Formula  Space group  System  Theory  Migration barrier [eV]
Al3Au  Pm-3m  Al diffusing interstitially, path: the easiest  ML-r2SCAN on a learned potential's paths  0.3
Ge2Ti  Fddd  vacancy-mediated Ge self-diffusion, path: the easiest  ML-r2SCAN on a learned potential's paths  0.2
Cu2NiSiS4  Pmn21  Cu migration by the vacancy mechanism, charge: 1, path: the easiest  ML-r2SCAN on a learned potential's paths  0.8
Mg5V6Cd4O24  P21  Mg migration by the vacancy mechanism, charge: 2, path: the easiest  ML-r2SCAN on a learned potential's paths  1.4
InS3Sb  Pnma  vacancy-mediated S self-diffusion, ion charge: -2, path: the easiest  ML-r2SCAN+rVV10 on a learned potential's paths  0.8
KTiNbO5  Pnma  O migration by the vacancy mechanism, charge: -2, path: the easiest  ML-HSE06 on a learned potential's paths  0.6
MgZn3Se4  P-43m  Mg migration by the interstitial mechanism, charge: 2, path: the easiest  ML-HSE06 on a learned potential's paths  0.8
Cl6K4Mg  R-3c  vacancy-mediated Cl self-diffusion, ion charge: -1, path: the easiest  ML-r2SCAN on a learned potential's paths  0.4